Estimated by a model fitted to DFT

With surrogate r2SCAN+rVV10, we obtain for Fm-3m Co2MnSn(100) on Im-3m Fe(100) an interface separation energy of 5 J m-2.
Calculations on Fm-3m Cu(100) on Fm-3m TbN(100) with surrogate r2SCAN+rVV10 (remark: this method failed a lab check: work of separation) yield an interface separation energy of 1.8 J m-2.
Calculations on SrBi2Ta2O9(110) with a TaO2(110) overlayer with surrogate r2SCAN+rVV10 (remark: this method failed a lab check: work of separation) yield an interface separation energy of 1.1 J m-2.
With surrogate r2SCAN+rVV10, we obtain for NdOBr(001) with an Al(111) overlayer (remark: this method failed a lab check: work of separation) an interface separation energy of 0.3 J m-2.